## cubic Li<sub>3</sub>P<sub>6</sub>N<sub>11</sub> (P4<sub>1</sub>32)
ML-r²SCAN results
energy of cohesion: 4.67 eV per atom